BaSrAuSnSi2 (Fmmm) | ML-r2SCAN | interband ε2 (1.5 eV) 12.8
Sr2Pd4AuAl3 (P-4m2, No. 115) | ML-r2SCAN | unscreened plasma energy of free electrons 4.90 eV
KNpSi3CCl14 (P2_1/c, No. 14) | ML-r2SCAN+rVV10 | distance to the next valence band of its spin 0.000 eV
Pt2Bi3Te (P-3m1, No. 164) | ML-r2SCAN | interband ε2 (3 eV) 11.9
Gd2Ni2O5 (R32, No. 155) | ML-HSE06 | refractive index 2.14
Mg3CoFe8O16 (P-4m2, No. 115) | ML-r2SCAN+U and HSE06 | largest shear d 0.45 pC/N
Sr2Hf14Cd4Ni3O40 (P3, No. 143) | ML-r2SCAN with spin–orbit coupling | r2SCAN gap with the coupling 1.33 eV
BaSrZrO4 (I4mm) | ML-r2SCAN+U | volume 16.3 Å³ per atom